Estimated by a model fitted to DFT

Li3Sb(110) on top of Si(100) by surrogate r2SCAN+rVV10 => work of separation W_sep 1.4 J/m2
TiAl3(101) on top of Pd2Si(10-10) by surrogate r2SCAN+rVV10 => work of separation W_sep 3.6 J/m2
I4/mmm Sr2TiO4(001) on Fd-3m Ge(110) by surrogate r2SCAN+rVV10 => work of separation W_sep 0.8 J/m2
Ce(001) on TaSi2(0001) (C40 structure) by surrogate r2SCAN+rVV10 (remark: this method has passed no lab check, and failed one on pairs that react) => work of separation W_sep 3.1 J/m2
ZrRu(110) on top of NbGe2(10-10) by surrogate r2SCAN+rVV10 => work of separation W_sep 3.3 J/m2
Amm2 BaTiO3(100) on P63/mmc MoSe2(0001) by surrogate r2SCAN+rVV10 => work of separation W_sep 0.5 J/m2
hexagonal La(0001) on top of K3P(0001) by surrogate r2SCAN+rVV10 (remark: this method failed a lab check: work of separation) => work of separation W_sep 0.6 J/m2
Mo5Si3(100) on top of MgAg(110) by surrogate r2SCAN+rVV10 => work of separation W_sep 2.7 J/m2
CoSi(110) on top of PdSb2(110) by surrogate r2SCAN+rVV10 => work of separation W_sep 2.3 J/m2
CaCrO4(100) on top of YOF(0001) by surrogate r2SCAN+rVV10 => work of separation W_sep 0.8 J/m2
NiS(11-20) on top of LaInO3(001) by surrogate r2SCAN+rVV10 (remark: this method failed a lab check: work of separation) => work of separation W_sep 1 J/m2
Im-3m Na(111) on P21/m TaSe3(10-1) by surrogate r2SCAN+rVV10 => work of separation W_sep 1.1 J/m2
Pnma TiSi(210) on P-6m2 WC(11-20) by surrogate r2SCAN+rVV10 => work of separation W_sep 4 J/m2
Sb2Te(0001) on top of K(111) by surrogate r2SCAN+rVV10 => work of separation W_sep 0.9 J/m2
HfTe2(0001) on top of Ag3Sn(100) by surrogate r2SCAN+rVV10 => work of separation W_sep 0.6 J/m2
Hf3Si2(111) on top of NbP(101) by surrogate r2SCAN+rVV10 => work of separation W_sep 3.9 J/m2
Cr3C2(001) on top of ScPO4(110) by surrogate r2SCAN+rVV10 (remark: this method failed a lab check: work of separation) => work of separation W_sep 1.2 J/m2
V6Si5(110) on top of TaB(010) by surrogate r2SCAN+rVV10 => work of separation W_sep 5.3 J/m2
Pb(001) on RhSi(001) (FeSi structure) by surrogate r2SCAN+rVV10 (remark: this method has passed no lab check, and failed one on pairs that react) => work of separation W_sep 1.4 J/m2
PtSb(10-10) on top of YGe(001) by surrogate r2SCAN+rVV10 => work of separation W_sep 1.8 J/m2
Cmcm LaRh(001) on I4/mmm Ba4As2O(101) by surrogate r2SCAN+rVV10 (remark: this method failed a lab check: work of separation) => work of separation W_sep 1 J/m2
P-6m2 ZrTe(10-10) on Pnma GeSe(001) by surrogate r2SCAN+rVV10 (remark: this method failed a lab check: work of separation) => work of separation W_sep 0.4 J/m2
NaF(001)/Pb(111) interface by surrogate r2SCAN+rVV10 (remark: this method failed a lab check: a work of adhesion's change between two substrates) => work of separation W_sep 0.2 J/m2
V(110) on top of Pb(111) by surrogate r2SCAN+rVV10 => work of separation W_sep 2.4 J/m2